{"compound": "BaGeB2O6", "space_group": "P1", "method": "ML-r2SCAN", "IR intensity summed over all modes [km/mol]": 8241}
{"compound": "Ni2BMo4Rh2", "space_group": "P-6m2", "method": "ML-r2SCAN", "interband ε_2 at 1 eV": 60}
{"compound": "lanthanum copper bismuth sulfide LaCu3Bi6S12", "space_group": "P-3m1", "method": "ML-DD-r2SCANH with spin-orbit coupling", "DD-r2SCANH minimum direct gap minus fundamental gap [eV]": 0.055}
{"compound": "B12H8Br2N2O2", "space_group": "P21/c", "method": "ML-r2SCAN+rVV10 shifted to the HSE06 gap", "589 nm birefringence": 0.121}
{"compound": "LaBPd8W", "space_group": "C2/m", "method": "ML-r2SCAN", "plasma frequency along the direction where it is highest [eV]": 3.57}
{"compound": "Ac2Mg4Te5S2", "space_group": "I-42m", "method": "ML-r2SCAN + SOC", "spin-splitting coefficient α_VB [eV Å]": 0.1490}
{"compound": "CsBi(CO3)2", "space_group": "C2/c", "method": "ML-r2SCAN shifted to the HSE06 gap + SOC", "n_∞": 1.76}
{"compound": "RbSbSi2O6", "space_group": "Cc", "method": "ML-r2SCAN", "largest electromechanical coupling k_t² [%]": 5.96}
{"compound": "C16H13ClBrNO", "space_group": "P-1", "method": "ML-r2SCAN + SOC", "spin splitting of the conduction band [meV]": 0.0}
{"compound": "silver uranium sulfide Ag2US3", "space_group": "C2/m", "method": "ML-r2SCAN", "κ_ph,min [W m-1 K-1]": 0.426}
{"compound": "MgTa2Cu3Pd13 intermetallic", "space_group": "Pnma", "method": "ML-r2SCAN", "absorption cross section per unit volume of a small sphere in water from 700 to 1350 nm [μm²/μm³]": 3.44}
{"compound": "PmSc2GaO6", "space_group": "P31m", "method": "ML-HSE06", "RI": 1.99}